Values estimated by a neural network for known or invented materials (not simulated directly):

a film of SnO(001) on hexagonal CdS(101̄0) was studied in ML-r2SCAN+rVV10, where its interface dipole equals -1.07 eV.
AlRh₆Zr [No. 123] was studied in ML-DFT (r2SCAN), where its interband ε2 (0.75 eV) equals 64.